Estimated by a model fitted to DFT

1. ferroelectric orthorhombic HfO2, La in place of one Hf atom paired with a F interstitial: surrogate HSE06 binding energy for all-neutral constituents 1.44 eV